Surrogate-model predictions

At the ML-DFT-HSE06 level, a defect pair of a Ba substitutional on Zr and the Co interstitial in baddeleyite (ZrO2) shows an E_b for Fermi level at the host's own trapped hole's level (positive means attraction) of -0.27 eV.
According to ML-predicted DFT-HSE06, B on Hf's site next to Sc on Hf's site in monoclinic HfO2 (P21/c) has an E_b for (B_Hf–Sc_Hf) (q = +1) from B_Hf (q = +1) + Sc_Hf (q = 0) (positive means attraction) of 1.16 eV.